Estimates, from a fitted model

# ML-estimated energy gap [eV]; ML-estimated enthalpy of formation [eV/atom]
B1 O8 Tm1 V2 = 3.3, -2.84
Y0.08Nd1.92Te3MoO12 = 3.3, -2.16
Rb₀.₉₅K₀.₀₅HgSbSe₃ = 1.7, -0.57
Rb2HCl0.05Br0.95O = 4.7, -1.64
Ho1 La3 Se6 (No. 58) = 1.3, -2.21
Bi1 K1 Pd2 Se6 = 1.0, -0.46
HoSc(FeO3)2 = 1.9, -2.83
Ge4 O2 S1 = 1.9, -0.83
Ba3 Cl1 Sc1 Se4 = 2.7, -2.32
InH12Ge3Se3O6Cl3 (P3) = 3.2, -0.83
Re₂S₀.₂Se₁.₈O₁₃ = 3.1, -1.16
Br6 Cs4 Se1 = 2.5, -1.51
Ho3AlS6 = 3.0, -2.10
GaCuS₁.₇₁Se₀.₂₉ = 2.3, -0.71
Bi2 I2 O11 Zn1 = 2.9, -0.84
Cl21 Cr1 Cs6 Pb3 = 2.0, -1.56
BaGa₃.₂Al₀.₈Se₇ = 2.8, -1.13
O4 Y2 Zn1 = 4.7, -3.32
Ag5 Rb1 S8 Sb2 = 1.8, -0.32
ZnSc₂S₁.₅Se₂.₅ = 1.6, -1.69
I1 Nb1 O2 = 1.7, -2.16
Ag₀.₀₃₃₈Cu₀.₆₄₁₃Ga₀.₆₂Ge₀.₃₆₅S₂ = 2.3, -0.65
Lu₀.₁₉Er₀.₈₁VO₄ = 3.7, -3.17
Sm₀.₃La₂.₇Bi₅O₁₂ = 3.1, -2.21